Surrogate-model predictions

With ML-predicted HSE06, we obtain for Li on Zn's site next to a vacancy of S in zinc-blende ZnS (F-43m) a stabilization energy of the pair in Li_Zn(-1) + v_S(0) → Li_Zn–v_S(-1) of 0.47 eV. Calculations on Li on Hf's site next to Ta on Hf's site in monoclinic HfO2 with estimated HSE06 (remark: shallow levels aren't counted) yield a E(+2/+1) − E_VBM of 0.46 eV. With ML-predicted HSE06, we obtain for one Sc atom in place of a host W atom as a nearest neighbour of the In-on-W substitution in 2H-WSe2 (P63/mmc) a E_B (neutral) of 0.79 eV. Calculations on a C atom occupying a Ge site paired with Mn in place of one Ge atom in rutile GeO2 with ML-HSE06 (remark: shallow levels aren't counted) yield a +1/0 charge-state transition energy above the VBM of 1.43 eV. Calculations on interstitial Cl next to interstitial Mo in bulk 2H-MoS2 with estimated HSE06 (remark: shallow levels aren't counted) yield a transition level below conduction band (+3/+2) of 1.43 eV. Calculations on a nearest-neighbor pair of the gallium vacancy and an iron atom occupying a gallium site in zinc-blende GaAs with surrogate HSE06 (remark: shallow levels aren't counted) yield a ε(0/-1) above the valence band maximum of 0.32 eV. With surrogate HSE06, we obtain for a nearest-neighbor pair of Ga replacing a C atom and C replacing a Si atom in 3C-SiC (remark: shallow levels aren't counted) a transition level above valence band (+2/+1) of 0.24 eV. Calculations on Cu hopping via vacancies in Ga2O3 (C2/m) (β-phase, on Ga's site, paired with a vacancy of Ga, charge -4) with ML-estimated r2SCAN yield a migration barrier of 1.81 eV. Calculations on tantalum replacing a boron atom beside carbon replacing a nitrogen atom in h-BN (P63/mmc) with ML-estimated HSE06 (remark: shallow levels aren't counted) yield a transition level for 0/-1 relative to the VBM of 4.45 eV. Calculations on gallium in place of one oxygen atom next to an yttrium atom occupying a silicon site in quartz (SiO2) (P3221) with estimated HSE06 yield a binding energy (attraction positive) for Ga_O(+3) + Y_Si(0) → Ga_O–Y_Si(+3) of 4.69 eV. With estimated HSE06, we obtain for a nearest-neighbor pair of a Mg_Hf substitution and an Ag atom occupying a Hf site in HfZrO4 (Pc) (an ordered alloy) (remark: shallow levels aren't counted) a -1/-2 level relative to the VBM of 1.42 eV. With ML-predicted r2SCAN, we obtain for Nb_Ga bound to a nearest-neighbour Ga vacancy carrying total charge -2 in wurtzite GaN a migration energy of 2.56 eV.